Estimates, from a fitted model

For each compound: ML-estimated band gap [eV]; ML-estimated Young's modulus [GPa]; ML-estimated thermal conductivity [W/(m K)]; ML-estimated atomic volume Ω [Å³]; ML-estimated melting temperature T_m [K]
Sn0.32Ca0.68Se 1.82, 72, 1.15, 26.6, 1489
Tb2Co2Mo2O5 (I4/mmm) 0.44, 180, 3.30, 12.59, 1651
Cu1.88Li0.12CoSiS4 2.00, 90, 2.89, 17.98, 1277
RbCo2P5O15 4.13, 76, 2.56, 13.33, 1120
SnCu2Cd2MgS6 1.77, 60, 1.46, 21.7, 1237
Sc2STe2 0.81, 71, 2.00, 26.1, 1642
Ca4SbCl3O 2.44, 63, 1.73, 24.9, 1401
tetragonal CuNaS4I2 (#82) 1.86, 20, 1.13, 28.0, 561
AgSbMn2S6 1.44, 55, 0.93, 20.7, 1030
LiGaZn2S4 3.72, 73, 6.0, 19.83, 1483
Ir4In2HoGe4 0.31, 170, 2.78, 17.99, 1686
Ba0.85Sr0.15CuTeF 2.32, 54, 1.19, 22.5, 1371
Na2RbSbS4 2.84, 21, 0.97, 27.2, 884
Fe2ScO4 0.73, 150, 5.5, 11.46, 1805
Cd0.76Hg0.24Se 0.94, 43, 1.62, 28.3, 1341
Ag2MoCl2O3 3.16, 24, 0.64, 17.94, 743